# Approximate values from a learned model for known or invented materials (not simulated directly)

We ran ML-r2SCAN+rVV10 on amorphous Sr69P31 oxide (remark: a learned potential made the glass) and found that its ΔEf is -3.10 eV/atom.